Surrogate-model predictions

{"compound": "Pnma InSbS3(001) on Pnma BiCuS2(001)", "method": "estimated r2SCAN+rVV10", "work of separation [J/m²]": 0.26}
{"compound": "Pt₂Si(112) on top of TiAl(110)", "method": "estimated r2SCAN+rVV10", "work of separation [J/m²]": 3.6}